crystal	symmetry	case	functional	remark	result
amorphous Al32Ta27La22Si19 oxide	-	-	ML-HSE	a learned potential made the glass	predicted gap with tail states 5.3 eV
Zr5SeSb3 (0001) surface	P63/mcm, #193	-	ML-r²SCAN	-	work function 3.4 eV
ZrAg/ZnS(001) interface	-	-	ML-r2SCAN with HSE06 band edges	this method failed a lab check	electron barrier 1.0 eV
WHfPuLiS6	R3, #146	Li vacancy migration, ion charge: 3, path: the easiest	ML-HSE06 on a learned potential's paths	-	migration barrier 0.9 eV
Cu4Fe2SbAs5Se2	Imm2, #44	-	ML-r²SCAN	-	bulk modulus 75 GPa
film of tetragonal ZrO2(001) on Ca2Ta2O7(100)	-	-	ML-r2SCAN+rVV10 with HSE06 band edges	-	valence offset (film less substrate) -2.2 eV
a-(MgO)0.71(Al2O3)0.29	-	-	ML-r²SCAN	a learned potential made the glass	formation energy -2.9 eV/atom
CdCuTb	P-62m, #189	-	ML-r²SCAN	-	phonon-limited resistivity at 300 K 34 μΩ cm